## Mg3Ga9Si3Ni13Sn3Ru2 (P-62m)
ML-DFT-r2SCAN results
mean interband ε2 from 800 to 2500 nm: 39.5

## Ga3PtNb12 (Pmmm)
ML-DFT-r2SCAN results
mean interband ε2 from 800 to 2500 nm: 62.9

## Al3Cu2NiY3 (P-62m)
ML-DFT-r2SCAN results
mean interband ε2 from 800 to 2500 nm: 28.5

## Ba6Mg2Zn3Ru (Pmmm)
ML-DFT-r2SCAN results
mean interband ε2 from 800 to 2500 nm: 30.3

## Cu4Pd4Ba5 (R-3m)
ML-r2SCAN+rVV10 results
mean interband ε2 from 800 to 2500 nm: 22.6

## Ba3Cu2Ge6B3Pd10Ru6 (Immm)
ML-DFT-r2SCAN results
mean interband ε2 from 800 to 2500 nm: 33.8

## Ti2PdBe (Cmcm)
ML-DFT-r2SCAN results
mean interband ε2 from 800 to 2500 nm: 41.5

## LaFr5Se (P-3m1)
ML-DFT-r2SCAN results
mean interband ε2 from 800 to 2500 nm: 13.1

## CuP (P2_12_12_1)
ML-DFT-r2SCAN results
mean interband ε2 from 800 to 2500 nm: 17.7

## Ga5Co9Ca4 (Cmmm)
ML-DFT-r2SCAN results
mean interband ε2 from 800 to 2500 nm: 35.0

## CuPt2LaSi (P4/nmm)
ML-DFT-r2SCAN results
mean interband ε2 from 800 to 2500 nm: 32.6

## HfRh3Si2 (P6/mmm)
ML-DFT-r2SCAN results
mean interband ε2 from 800 to 2500 nm: 23.0